Rough figures, taken from calculations and perturbed at random.

The approximate DFT-r2SCAN functional places the highest transition-state energy among solute hops for the In–vacancy pair moving on the Mg sublattice in MgO (magnesium oxide) (1- charge state) at 2.2 eV.
In approximate DFT-r2SCAN, the highest transition-state energy among solute hops associated with the Nb–vacancy pair moving on the Ti sublattice in rocksalt titanium carbide (Fm-3m) (remark: The search reached its limit of time before it had tried every likely hop, so a lower path is likelier than usual; The C atoms round a vacancy of Ti can bond to each other in many ways, of which a search meets only some) is 6.52 eV.
The approximate DFT-HSE06 functional places the highest transition-state energy among solute hops for the Li–vacancy pair moving on the Zn sublattice in ZnSe (zinc selenide) (3- charge state) (remark: The guest and the vacancy have formal charges of one sign, so they may repel, and be kept together only by the definition) at about 0.74 eV.
The table lists the approximate DFT-r2SCAN highest transition-state energy among solute hops for the Al–vacancy pair moving on the Ta sublattice in bcc tantalum (Im-3m) as about 1.59 eV.
This section concerns Hf migration by the vacancy mechanism in TiO2 (I41/amd, anatase, on Ti's site, paired with a vacancy of Ti, charge -4) (remark: The r2SCAN search in 216 sites also met a path whose top is at only about 2.3 eV), whose highest transition-state energy among solute hops in approximate DFT-r2SCAN is 3.13 eV.
Question: For the Te–vacancy pair moving on the Si sublattice in 4H-silicon carbide (P6<sub>3</sub>mc, 1+ charge state, unpaired electrons: 1), what is the highest transition-state energy among solute hops in approximate DFT-HSE06? Answer: about 5.03 eV.
